Compound & Space group & Method & Result \\
\hline
hexagonal LiSr$_{2}$Zn$_{2}$Bi$_{3}$ & P6$_{3}$/mmc, No. 194 & ML-r2SCAN shifted to the HSE06 gap & theoretical maximum power conversion efficiency of a 0.5 μm thick solar cell from direct absorption 8.6 % \\
HfZr2Mn27Ga21Fe3 & C2/c & ML-r²SCAN & Debye temperature θ$_{D}$ from the average phonon frequency 333 K \\